Predictions of a model fitted to DFT for known or invented materials (not first-principles results).

Calculations on Zn4Fe4CoSi7 (space group P4bm) with ML-r²SCAN yield a formation energy of -0.1 eV per atom.